Approximate values: calculated results with some random noise added.

Going by approximate HSE, the E_bind for neutral defects (positive = bound) for a pair made of substitutional carbon and a hydrogen interstitial defect in Ge should be about 1.50 eV.
If approximate r²SCAN+rVV10 with HSE06 band edges is used for a PtSeTe/Mo0.5W0.5S2 van der Waals heterostructure (remark: this method failed a lab check: barrier for holes), the resulting valence band discontinuity ΔEv (positive if higher in the bottom layer) is -1.21 eV.
The (-1/-2) defect level above the top of the valence band obtained with approximate HSE for a pair made of a substitutional hafnium impurity at the aluminum site and a substitutional zirconium impurity at the aluminum site in AlN (remark: at or just beyond a band edge in HSE06) is 5.25 eV.
Here the highest TS energy among impurity hops for Au migration by the vacancy mechanism in TiSi2 (Fddd, C54, on Ti's site, paired with a vacancy of Ti) is given by approximate r²SCAN as 1.28 eV.
Approximate r²SCAN (VASP, relaxed) bulk-to-site segregation energy for Al for Si in the film (site 7, with 4 Ti, 2 Ge and 2 Si as neighbours) at a contact of amorphous Ti0.33(Si,Ge)0.67 on Si0.5Ge0.5, sample 4: -0.74 eV.
Based on approximate r²SCAN, the lowest obtained energy ΔE_min at 3.61 Å defect spacing and charge +2, measured from the closest-pair configuration for a pair made of a substitutional carbon impurity at the boron site and a substitutional silicon impurity at the boron site in cubic BN is estimated at -0.26 eV.
This section concerns IrO2(101)/IrF3(11-20) (remark: this method failed a lab check: a barrier's change between two metals on one substrate), whose Schottky barrier to the conduction band in approximate r²SCAN+rVV10 with HSE06 band edges is 2.1 eV.
For the In0.8125Ga0.1875Sb/InAs0.25Sb0.75 interface on a (001) InAs0.25Sb0.75 substrate (remark: a layer has next to no gap), the conduction band discontinuity ΔEc (positive if higher in the second layer) expected from approximate HSE06 with spin–orbit coupling is -0.36 eV.
The value we adopt for the approximate HSE metastable (+1/0) defect level above the top of the valence band of a vacant antimony site in GaSb (remark: v_Sb can rearrange into a lower defect) is about 0.63 eV.
If you need the work of separation for I-42m V3S(101) on Cmc21 WP2(010), approximate r²SCAN+rVV10 gives about 3.23 J/m².
Our approximate HSE estimate of the metastable (+2/+1) defect level below the bottom of the conduction band for a pair made of a substitutional fluorine impurity at the oxygen site and a vacant strontium site in tetragonal TiSrO3 (remark: sensitive to the host's soft mode; the perfect host can distort, which the reference lacks; the host may rearrange around F_O–v_Sr(+2); a lower state of F_O–v_Sr(+2) may be missing) is about 2.28 eV.
Note that the approximate r²SCAN+rVV10 with HSE06 band edges valence band discontinuity ΔEv (positive if higher in the bottom layer) for a GaS/GeH van der Waals heterostructure (remark: this method failed a lab check: barrier for holes) is 2.16 eV.
For the PbSe(100)/PtS2(0001) interface, the conduction band discontinuity ΔEc (positive if higher in the film) expected from approximate r²SCAN+rVV10 with HSE06 band edges is about 0.17 eV.
Result for a SnS/MoSeS van der Waals heterostructure, approximate r²SCAN+rVV10 with HSE06 band edges level, conduction band discontinuity ΔEc (positive if higher in the top layer): 1.05 eV.
With the approximate r²SCAN functional, the Em (3D, upper bound) for interstitial tungsten diffusion in GaN (2+ charge state, unpaired electrons: 2) works out to about 1.51 eV.
The approximate r²SCAN number for the transfer energy from bulk Si to bulk Si0.75Ge0.25 of the Si0.75Ge0.25/Si(110) heterostructure with an interfacial Ge or Si atom replaced by Pb (1.19×10¹⁴/cm²) (remark: the alloy is an ordered stand-in) is about 0.0 eV.
